ML-r2SCAN with HSE06 band edges predicts that an Ag-for-Sr substitution in SrWON$_2$ (No. 1) (remark: further charges may be stable) has a transition level above valence band (+1/0) of 0.0 eV.
ML-r2SCAN+rVV10 gives R-3m Ge4As2Te7(0001) on Fddd TiSi2(001), fit 3 (remark: this method failed a lab check) a work of separation of 1.0 J/m².